# Estimates from a network trained on simulations (not simulated directly)

- Sr2Au4In3 (#64): ML-DFT (r2SCAN) interband contribution to ε_2 at 5 eV 4.70
- Ag2CuS2 (#71): ML-DFT (r2SCAN) interband contribution to ε_2 at 5 eV 7.21
- Ca2Pt2Ag (#71): ML-DFT (r2SCAN) interband contribution to ε_2 at 5 eV 5.73
- Sc4NbC3N2 (#166): ML-DFT (r2SCAN) interband contribution to ε_2 at 5 eV 7.59
- Ca3Ag4Ge2 (#12): ML-DFT (r2SCAN) interband contribution to ε_2 at 5 eV 5.19
- Zr2RhCu2Sn6 (#166): ML-DFT (r2SCAN) interband contribution to ε_2 at 5 eV 9.8
- Ca2B3C4 (#194): ML-DFT (r2SCAN) interband contribution to ε_2 at 5 eV 3.56
- Ca4Zn3Ag (#156): ML-DFT (r2SCAN) interband contribution to ε_2 at 5 eV 3.40
- CuHf4As8 (#216): ML-DFT (r2SCAN) interband contribution to ε_2 at 5 eV 11.2
- Cu4CrSe5 (#166): ML-r2SCAN+rVV10 interband contribution to ε_2 at 5 eV 6.24
- La2RuSiIn (#11): ML-DFT (r2SCAN) interband contribution to ε_2 at 5 eV 7.84
- Sr2MgCu3Ge4 (#115): ML-DFT (r2SCAN) interband contribution to ε_2 at 5 eV 7.08
- La16Zr6Ag10Sn (#183): ML-DFT (r2SCAN) interband contribution to ε_2 at 5 eV 5.27
- BaLa4Ga2Al (#166): ML-DFT (r2SCAN) interband contribution to ε_2 at 5 eV 4.81
- Cr2HfTaO8 (#65): ML-r2SCAN+U interband contribution to ε_2 at 5 eV 4.68
- V6IrAs (#200): ML-DFT (r2SCAN) interband contribution to ε_2 at 5 eV 10.8
- La2GaPd (#11): ML-DFT (r2SCAN) interband contribution to ε_2 at 5 eV 7.12
- Ti3SbS3 (#176): ML-DFT (r2SCAN) interband contribution to ε_2 at 5 eV 7.17
- Ti3Nb2Pd (#65): ML-DFT (r2SCAN) interband contribution to ε_2 at 5 eV 10.3
- Th7Co3 (#186): ML-DFT (r2SCAN) interband contribution to ε_2 at 5 eV 7.07
- Sr2Pt4ZnSi3 (#115): ML-DFT (r2SCAN) interband contribution to ε_2 at 5 eV 5.64
- Hf6CoCr (#139): ML-DFT (r2SCAN) interband contribution to ε_2 at 5 eV 9.1
- Sc3MgN (#12): ML-DFT (r2SCAN) interband contribution to ε_2 at 5 eV 6.40
- LaCu3Zn3 (Pmmn): ML-DFT (r2SCAN) interband contribution to ε_2 at 5 eV 6.88